A fitted model's guesses for possibly hypothetical materials:

Sr3AsN (space group Pm-3m) / ML-r2SCAN / electronic permittivity: 7.69
trigonal AlPO4(10-10) contacted by tetragonal WSi2(001), lattice match 2 / ML-r²SCAN+rVV10 with HSE06 band edges (remark: this method failed a lab check) / electron barrier: 0.97 eV